Output of a DFT surrogate for possibly hypothetical materials (not first-principles results):

Compound; System; Functional; Ionization potential (IP) [eV]
weberite-type Ag2MgInF7(101) slab; from the bulk band edges; ML-r2SCAN; 6.65